A fitted model's guesses for materials that may not exist:

Calculations on Y3Mg3Rh2Zn (space group P-62m) with ML-r2SCAN meta-GGA yield a solar absorptance at zero transmittance of 35.6 %. With ML-r2SCAN meta-GGA, we obtain for Hf2RhN (space group P-62m) a solar absorptance at zero transmittance of 44.2 %. With ML-r2SCAN meta-GGA, we obtain for NbIr4Al3 (space group R-3m) a solar absorptance at zero transmittance of 46.7 %. With ML-r2SCAN meta-GGA, we obtain for β-pyrochlore CsOs2O6 a solar absorptance at zero transmittance of 54.1 %. With ML-r2SCAN meta-GGA, we obtain for SmHf3MgNi2B6 (space group P-3m1) a solar absorptance at zero transmittance of 47.7 %. Calculations on LaPdCr (space group P-4m2) with ML-r2SCAN+rVV10 yield a solar absorptance at zero transmittance of 44.7 %. Calculations on Ba2Pb3Bi2 (space group C2/m) with ML-r2SCAN+rVV10 yield a solar absorptance at zero transmittance of 44.0 %. Calculations on Ca2Pt4GaSb3 (space group P-4m2) with ML-r2SCAN meta-GGA yield a solar absorptance at zero transmittance of 41.0 %. Calculations on NaCu2Ga3 (space group Cmcm) with ML-r2SCAN meta-GGA yield a solar absorptance at zero transmittance of 36.8 %. Calculations on Sr2BiAu4In (space group R-3m) with ML-r2SCAN meta-GGA yield a solar absorptance at zero transmittance of 34.2 %. Calculations on Pr5Ru3V2 (space group I213) with ML-r2SCAN meta-GGA yield a solar absorptance at zero transmittance of 39.2 %. With ML-r2SCAN meta-GGA, we obtain for Mg2TiSn (space group P63cm) a solar absorptance at zero transmittance of 45.9 %. With ML-r2SCAN meta-GGA, we obtain for YTi3P4 (space group P3m1) a solar absorptance at zero transmittance of 49.4 %. With ML-r2SCAN meta-GGA, we obtain for Zn2TaTi6 (space group C222) a solar absorptance at zero transmittance of 39.7 %. With ML-r2SCAN meta-GGA, we obtain for Zn12In5Ga3Ag10 (space group P4/mmm) a solar absorptance at zero transmittance of 15.4 %. With ML-r2SCAN meta-GGA, we obtain for La6GaBi5 (space group Immm) a solar absorptance at zero transmittance of 58.0 %.